Bi2SeTe3Zn in #1
functional: ML-r2SCAN+rVV10
E_form: -0.32 eV atom⁻¹

GaIrLaTi in #38
functional: ML-r²SCAN
estimated band gap E_g: 0.00 eV

Be2ScTaO6 in Fm-3m, (111) surface
functional: ML-r2SCAN+U
surface energy σ: 1.01 J m⁻²

a-Mg0.9Ga0.1O1.05/WSe2 monolayer
functional: ML-r2SCAN with hybrid band edges
remark: a learned potential made the glass; this method failed a lab check
conduction band offset (Mg0.9Ga0.1O1.05 relative to WSe2): 2.04 eV

tetragonal AgAlSe2 (101) contacted by pyrite-type PdSb2 (100)
functional: ML-r2SCAN+rVV10 with HSE06 band edges
remark: this method failed a lab check
Φ_Bn: 1.17 eV

a-Ga11Ge30Se8S51
functional: ML-r2SCAN+D3
remark: a learned potential made the glass
energy of formation per atom: -0.36 eV atom⁻¹

Zn2Hf3S8 in C2/m
functional: ML-r²SCAN
average electron effective mass: 0.50 m_e

MgP16Si2Th9Zn in #9
functional: ML-r²SCAN
bulk modulus B: 96 GPa